These calculated values have been blurred a little, so none is exact

monoclinic HfO2, Ta_Hf-N_i complex / approximate HSE06 (remark: Ta_Hf–N_i can rearrange into a lower defect; N_i(-3) can rearrange into a lower defect; the host may rearrange around N_i(-3); N_i can rearrange into a lower defect) / binding energy (positive if they attract) (Ta_Hf(-1) + N_i(-3) → Ta_Hf–N_i(-4)): -0.17 eV
4H-SiC, single F atom replacing C paired with B substituting for Si at nearest-neighbour distance / approximate HSE06 / binding energy of the neutral pair: 4.13 eV